Estimated by a model fitted to DFT

diamond-cubic Si (Fd-3m, #227), interstitial Br diffusion, q=+3; ML-estimated DFT-r2SCAN; migration barrier: 1.96 eV
monoclinic ZrO2, F-Be pair (F_i–Be_Zr); ML-estimated DFT-HSE06; binding energy Eb for Be_Zr^0 + F_i^- → (Be_Zr–F_i)^- (positive = bound): 1.84 eV